## ZnGa₂Te₄(100)/Ag₂BaGeS₄(110)
ML-r²SCAN+rVV10 with HSE06 band edges results
VBO (ZnGa₂Te₄ − Ag₂BaGeS₄): -0.62 eV

## FeGe on α-Ga2O3(0001)
ML-r²SCAN with HSE06 band edges results
remark: this method failed a lab check
Ec − EF at the interface: 1.20 eV

## Ge–Ge₀.₄₀₆₂₅Si₀.₅₉₃₇₅ heterointerface, strained to Ge (110)
ML-HSE06 + spin-orbit coupling results
remark: this method failed a lab check
VBO (Ge − Si₀.₅₉₃₇₅Ge₀.₄₀₆₂₅): 0.36 eV

## orthorhombic Mg₂ScAuSe₂ (space group P222)
ML-r²SCAN+rVV10 results
predicted bandgap: 0.00 eV

## IrSb on amorphous SiO2
ML-DFT (r2SCAN) results
remark: a learned potential made the glass; this method failed a lab check
effective workfunction Φ_eff: 4.46 eV

## orthorhombic Ac₂Se₃ (space group Pnma), (1 2 0)-oriented surface
ML-r²SCAN+D4 results
valence band maximum below the vacuum level: 5.10 eV

## monoclinic Se₅H₉Br₃O₂ (space group P2₁/m)
ML-r²SCAN+rVV10 results
hole mass: 1.46 mₑ

## CaSi deposited on diamond(111)
ML-DFT (r2SCAN) results
interfacial energy: 3.15 J m⁻²

## Ba3SrS4 (space group Cmmm), (151) surface
ML-DFT (r2SCAN) results
valence band maximum below the vacuum level: 4.40 eV

## trigonal Ca₃Al₇Si₅ (space group P31m)
ML-DFT (r2SCAN) results
shear modulus of elasticity: 37.9 GPa

## trigonal NbAl₂PO₈ (space group P3₁21), O self-interstitial
ML-hybrid DFT (HSE06) results
remark: further charges may be stable
ε(+1/0) − Ev: 1.44 eV

## triclinic SrTi₇Ga₇Sn₂Bi₇S₃₈ (space group P1̄)
ML-hybrid DFT (HSE06) results
predicted bandgap: 1.44 eV

## tetragonal YW₈ (space group P4̄n2)
ML-r²SCAN, from the Fermi surface results
mean plasma energy ħω_p: 3.90 eV

## ScCo deposited on CdS(101̄0)
ML-DFT (r2SCAN) results
interfacial energy: -0.83 J m⁻²

## Fe₃Si deposited on Si(110), with segregated Ge
ML-r²SCAN with HSE06 band edges results
remark: this method failed a lab check
Ec − EF at the interface: 0.41 eV

## triclinic MgInSn₂Se₅ (space group P1̄)
ML-r²SCAN+rVV10 results
shear modulus of elasticity: 16.4 GPa